| crystal | symmetry | theory | result |
|---|---|---|---|
| Sr2CaBi6O12 | No. 139 | ML-r2SCAN+rVV10 | incompressibility 63 GPa |
| Ta3AuAl2C | No. 166 | ML-DFT (r2SCAN) | shear modulus μ 125 GPa |